{"compound": "ZnTaTe4", "space_group": "P-3m1, no. 164", "method": "ML-r2SCAN+rVV10", "interband ε2 (1.25 eV)": 16.7}
{"compound": "MoCo3", "space_group": "I4/mmm, no. 139", "method": "ML-DFT-r2SCAN", "interband ε2 (1.25 eV)": 47.8}
{"compound": "ScHfPt4Si2", "space_group": "Amm2, no. 38", "method": "ML-DFT-r2SCAN", "interband ε2 (1.25 eV)": 13.1}
{"compound": "Y4Ni3As8Pd2Pt3", "space_group": "P-4m2, no. 115", "method": "ML-DFT-r2SCAN", "interband ε2 (1.25 eV)": 22.5}
{"compound": "Al3IrAg2In3", "space_group": "P-62m, no. 189", "method": "ML-DFT-r2SCAN", "interband ε2 (1.25 eV)": 38.8}
{"compound": "Sc2SnSe", "space_group": "P4/mmm, no. 123", "method": "ML-DFT-r2SCAN", "interband ε2 (1.25 eV)": 17.4}
{"compound": "F5Nb4Co", "space_group": "P4/mmm, no. 123", "method": "ML-DFT-r2SCAN", "interband ε2 (1.25 eV)": 13.7}
{"compound": "La5As4Te", "space_group": "Pnnm", "method": "ML-r2SCAN+rVV10", "interband ε2 (1.25 eV)": 0.556}